# Output of a DFT surrogate for real and hypothetical materials (not calculations)

a (1 0 2)-oriented Ti2Sr3O7 surface (I4/mmm, #139) was studied in ML-r2SCAN, where its surface energy equals 1.13 J/m^2. Within ML-r2SCAN, a (20-21)-oriented Hf4InN2S surface (P-6m2, #187) is found to have a surface energy of 1.58 J/m^2.